Estimated by a model fitted to DFT

monoclinic HfO2, 1NN complex of the C_O substitutional defect with the B_Hf substitutional defect
functional: ML-predicted HSE06
remark: shallow levels aren't counted
thermodynamic +1/-3 level above the valence band: 3.73 eV

α-Al2O3, Sr occupying one Al site with the Zn_Al substitutional defect as its nearest neighbour
functional: ML-HSE06
remark: shallow levels aren't counted
thermodynamic -1/-2 level above the valence band: 1.99 eV

monoclinic ZrO2 in P21/c, Be_Zr-Si_Zr complex
functional: surrogate HSE06
remark: shallow levels aren't counted
thermodynamic +1/0 level above the valence band: 0.81 eV